Estimates, from a fitted model

For each compound: ML-estimated bulk modulus [GPa]; ML-estimated point of fusion [K]; ML-estimated thermal conductivity λ [W/(cm K)]
Rh2O: 224, 1662, 0.323
Nb$_{0.05}$Hf$_{0.95}$: 106, 2210, 0.189
Au1 O6 Pb2 Si1: 60, 1168, 0.0193
In2 O8 Si1 Tb2: 160, 2040, 0.0232
Ca1 Cu3: 67, 1030, 0.77
RbCoF4: 43.0, 966, 0.0211
Al1 Cr1 P2: 89, 1476, 0.091
Ge1 Hg1 Rb2 Te4: 16.7, 861, 0.00488
P2 Pd2 Zr1: 149, 1580, 0.142
Co1 Cr2 Sn7: 81, 939, 0.075
Zr$_{0.95}$Ti$_{0.05}$O$_2$: 176, 2526, 0.0478
C1 Fe2 Mo3: 281, 1803, 0.089
Ta7 V1 (P4/mmm): 187, 2765, 0.352
Bi5 Pr3 Sm1: 61, 1630, 0.085
Ta2AsC: 258, 2714, 0.279
F2 S4 Si1 Zn3: 52, 1298, 0.0161
chromium arsenate: 93, 1600, 0.087
Li2MgS2O12H8: 35.4, 673, 0.0132
Ti$_{0.85}$Hf$_{0.15}$O$_2$: 186, 1959, 0.0314
Y3SnC: 88, 2228, 0.168
Au$_{0.73}$S$_{0.27}$: 54, 849, 0.0196
Mg2 O8 Ru3: 156, 1598, 0.066
Ba2 Cr1 O6 Re1: 160, 2047, 0.0362
CoBrO: 32.1, 1020, 0.058